Neural-network predictions for real and hypothetical materials (not calculations)

compound, space group, method, remark, predicted VBM–CBM gap [eV]
monoclinic Al14H22N8O12, P21/c, ML-r²SCAN+rVV10, -, 4.59
cubic DyAl, Pm-3m, ML-r2SCAN, 4f levels left out, 0.00